Estimated by a model fitted to DFT

surrogate r2SCAN+rVV10 run on P-3m1 CaMg2As2(0001) on Pnma LaBO3(101) finished: interface separation energy = 0.8 J m-2